Output of a DFT surrogate.

With ML-r2SCAN+rVV10, we obtain for a-Ti-C-H-O (43 at.% C, 6 at.% H and 5 at.% O, balance Ti, density 2.242 g/cm³) (remark: a learned potential made the glass) a formation energy of -0.7 eV/atom.
Calculations on Co-Pt-Fe metallic glass (30 at.% Pt and 29 at.% Fe, balance Co) with ML-DFT (r2SCAN) (remark: a learned potential made the glass) yield a density of 12.0 g/cm³.